Rough figures, taken from calculations and perturbed at random

approximate HSE06 predicts that a nearest-neighbor pair of an extra, interstitial H atom and a Ta atom occupying a Hf site in ferroelectric orthorhombic HfO2 (remark: some electrons of Ta_Hf–H_i(-5) may be the host's own; some electrons of Ta_Hf–H_i(-6) may be the host's own; Ta_Hf–H_i(-6) may not be converged) has a transition level for -5/-6 relative to the VBM of 5.9 eV.